Within ML-r²SCAN, HfZr4Si2SnO16 in I-4m2, #119 is found to have an average volume per atom of 10.9 Å3/atom.